Estimated by a model fitted to DFT

With ML-predicted r2SCAN+rVV10, we obtain for cubic LiGa(111) grown on cubic Na(111) a work of separation per unit area of 0.72 J/m². With ML-predicted r2SCAN+rVV10, we obtain for orthorhombic PrScO₃(100) grown on tetragonal InGaSb₂(100) [zincblende (110)] a work of separation per unit area of 0.68 J/m². Calculations on tetragonal NbPd₃(112) grown on rhombohedral Ba₃P₂O₈(0001) with ML-predicted r2SCAN+rVV10 (remark: this method failed a lab check: work of separation) yield a work of separation per unit area of 0.82 J/m². Calculations on Rh(111)/Zr-terminated SrZrO₃(101) with ML-predicted r2SCAN+rVV10 (remark: this method failed a lab check: a work of adhesion's change between two substrates) yield an interface separation energy of 1.61 J/m². With ML-predicted r2SCAN+rVV10, we obtain for P63/mmc ZrNi3(10-11) on Fm-3m LaBi(100) a work of separation per unit area of 2.31 J/m². Calculations on orthorhombic Ni₂Si(100) grown on rhombohedral CdCl₂(0001) with ML-predicted r2SCAN+rVV10 (remark: this method failed a lab check: work of separation) yield a work of separation per unit area of 0.86 J/m². Calculations on rhombohedral Ca₂AsI(0001) grown on hexagonal Al₅C₃N(0001) with ML-predicted r2SCAN+rVV10 yield a work of separation per unit area of 0.22 J/m². With ML-predicted r2SCAN+rVV10, we obtain for cubic KI(110) grown on tetragonal TeO₂(110) a work of separation per unit area of 0.44 J/m².